compound & symmetry & system & functional & formation energy [eV] \\
\hline
In$_2$CuP$_4$Ru$_3$ & Imm2 & neutral Cu monovacancy, Cu-rich growth conditions & ML-r2SCAN & 0.53 \\
Fr$_4$ZrO$_4$ & P2$_1$/c & neutral Fr monovacancy, Fr-rich growth conditions & ML-r²SCAN+rVV10 & 3.20 \\